According to ML-r2SCAN+rVV10, a-Ta₀.₅₁B₀.₄₂La₀.₀₇Ox (remark: a learned potential made the glass) has a density of 5.7 g/cm³. According to ML-r2SCAN+rVV10, amorphous Cu95Mn5 oxide (remark: a learned potential made the glass) has a density of 5.6 g/cm³. According to ML-r2SCAN+rVV10, amorphous hafnium germanium oxynitride (Hf₀.₆₈Ge₀.₃₂O₀.₈N₀.₈) (remark: a learned potential made the glass) has a density of 8.5 g/cm³. At the ML-r2SCAN+rVV10 level, a-Y₀.₅₉Zr₀.₄₁Ox (remark: a learned potential made the glass) shows a density of 5.3 g/cm³. At the ML-r2SCAN+rVV10 level, a-Al₀.₈₉Hf₀.₀₇Ba₀.₀₄Ox (remark: a learned potential made the glass) shows a density of 3.9 g/cm³. According to ML-r2SCAN+rVV10, amorphous Sb52Ge32Se16 (remark: a learned potential made the glass) has a density of 5.7 g/cm³. At the ML-r2SCAN+rVV10 level, amorphous aluminum silicon oxynitride (Al₀.₉₄Si₀.₀₆O₀.₂₇₈N₀.₈₃₅) (remark: a learned potential made the glass) shows a density of 3.1 g/cm³. At the ML-r2SCAN+rVV10 level, a-Te₀.₆₃Se₀.₂₄Sb₀.₁₃ (remark: a learned potential made the glass) shows a density of 5.6 g/cm³. According to ML-r2SCAN+rVV10, amorphous aluminum silicon oxynitride (Al₀.₆₁Si₀.₃₉O₁.₂₉₇N₀.₂₆₆) (remark: a learned potential made the glass) has a density of 2.9 g/cm³. At the ML-r2SCAN+rVV10 level, a-As₀.₅₁Te₀.₃₁Zn₀.₁₈ (remark: a learned potential made the glass) shows a density of 5.2 g/cm³. According to ML-r2SCAN, Pt₀.₃₈Ta₀.₃P₀.₁₇Si₀.₁₅ amorphous alloy (remark: a learned potential made the glass) has a density of 14.2 g/cm³. According to ML-r2SCAN+rVV10, a-Ta₀.₄Hf₀.₃₉Si₀.₂₁Ox (remark: a learned potential made the glass) has a density of 7.0 g/cm³.